Estimated by a model fitted to DFT

[estimated HSE] MgO, complex of a substitutional Cd impurity at the Mg site and interstitial N (remark: shallow levels aren't counted): donor level (1+/0) above Ev = 2.34 eV